ML estimates for possibly hypothetical materials (not simulated directly).

Within ML-DFT-r2SCAN, KSeOF3 (space group P21) is found to have a cohesive energy of 3.52 eV/atom.
monoclinic Mn2S3 (space group C2/m) was studied in ML-DFT-r2SCAN, where its least unscreened plasma energy over polarisations equals 1.75 eV.